Surrogate-model predictions for known or invented materials (not simulated directly):

formula, symmetry, system, functional, remark, result
TiCu2Al on top of Si(001), -, -, ML-r2SCAN meta-GGA, -, interface energy E_int 1.0 J/m^2
CeO2(111) with a CuAu(101) overlayer, -, -, ML-r2SCAN+rVV10 with HSE06 band edges, -, n-SBH 0.9 eV
1L HfSe2 on a Ta(111) electrode, -, -, ML-r2SCAN+rVV10 with HSE06 band edges, this method failed a lab check, n-SBH 0.3 eV
Ti2Pb2Cs2O7, P-3m1, -, ML-r2SCAN meta-GGA, -, hole effective mass 4 m₀
C10H7N5O2, Cc, -, ML-r2SCAN+rVV10, -, hole effective mass 7 m₀
Rh3Pd2FeCa3, P63/mmc, -, ML-r2SCAN meta-GGA, -, intraband plasma frequency 3.0 eV
glassy Zr54Ta8Sb38, -, -, ML-r2SCAN meta-GGA, a learned potential made the glass, DC dielectric constant 19
CuPtSrBa, R3m, -, ML-r2SCAN+rVV10, -, intraband plasma frequency 3.3 eV
AcSb3Se6, P21/m, (101)-oriented surface, ML-r2SCAN meta-GGA, -, E_vac − E_VBM 5.3 eV
BO3H3, P1, -, ML-r2SCAN meta-GGA, -, electronic dielectric constant 2.3
58.1HfO2·16.3La2O3·19.8ZrO2·5.8MgO glass, -, -, ML-r2SCAN meta-GGA, a learned potential made the glass, DC dielectric constant 22
Ga3In2As5, C2, -, ML-HSEsol, without LO-TO splitting, highest phonon wavenumber at q = 0 (without LO–TO splitting) 263 1/cm
Pd5P3, Pbam, (201)-oriented surface, ML-r2SCAN meta-GGA, -, hydrogen adsorption energy calculated with the r²SCAN functional -0.3 eV
73.9Nb2O5·26.1PbO glass, -, -, ML-r2SCAN+rVV10, a learned potential made the glass, elastic modulus 57 GPa
amorphous As53Y25La22 oxynitride with 39% N, -, -, ML-HSE06 hybrid DFT, a learned potential made the glass, predicted Eg (with band tails) 3.6 eV
RuMnHgO6, P312, -, ML-r2SCAN+U, -, hole effective mass 2.2 m₀
"interface of CaSnO3 with KTa0.75Nb0.25O3, strained to KTa0.75Nb0.25O3 (001)", -, -, an ML model of a dielectric-dependent hybrid+SOC, this method failed a lab check, valence band lineup (CaSnO3 measured from KTa0.75Nb0.25O3) -0.6 eV
cubic SrZrO3(110)/Ba3Nb2O8(01-12) heterostructure, -, -, ML-r2SCAN+rVV10 with HSE06 band edges, -, valence band lineup (SrZrO3 measured from Ba3Nb2O8) 0.6 eV
Au4Hg7GaLa2N, Cmmm, -, ML-r2SCAN meta-GGA, -, predicted electronic band gap 0.0 eV
amorphous Y58Hf26Lu10Ti6 oxide, -, -, ML-r2SCAN with HSE06's shift, a learned potential made the glass; this method failed a lab check, predicted Tauc bandgap Eg 4.7 eV
Ti2AlN(0001) deposited on rhombohedral GeTe(11-20), -, -, ML-r2SCAN+rVV10 with HSE06 band edges, this method failed a lab check, n-SBH 0.4 eV
C6H8N4S, C2/c, (20-1) surface, ML-r2SCAN+rVV10, -, specific surface energy 0.1 J/m^2
Ir2Am2O7, Fd-3m, -, ML-r2SCAN meta-GGA, -, shear modulus μ 85 GPa
Ag3SbSe3, R3c, -, ML-r2SCAN+rVV10, -, hole effective mass 0.4 m₀
Ga4ZnMgF8, I-4m2, -, ML-HSE06 hybrid DFT, -, predicted electronic band gap 3.1 eV
Sr4Ag2C, I4/mmm, -, ML-r2SCAN meta-GGA, -, predicted electronic band gap 0.0 eV
Fe8Ti6Hf4Cs3N8O9, R32, -, ML-r2SCAN+rVV10, -, predicted electronic band gap 0.0 eV
Au2Bi3S, R32, (11-20)-oriented surface, ML-r2SCAN meta-GGA, -, ΔE_ads(COOH) at the r²SCAN level -0.4 eV
Ar(111)/BaAgSb(0001) junction, -, -, ML-r2SCAN+rVV10, this method failed a lab check, work per unit area to separate the interface into two free surfaces 0.1 J/m^2
InP(110)/BeAl2O4(010) heterostructure, -, -, ML-r2SCAN+rVV10 with HSE06 band edges, -, valence band lineup (InP measured from BeAl2O4) 3.5 eV
Zr2Ca, Imma, -, ML-r2SCAN meta-GGA, -, average linear thermal expansivity at T = 300 K 10 ppm/K
WMnSi, Pnma, (012) surface, ML-r2SCAN meta-GGA, -, work function Φ 4.5 eV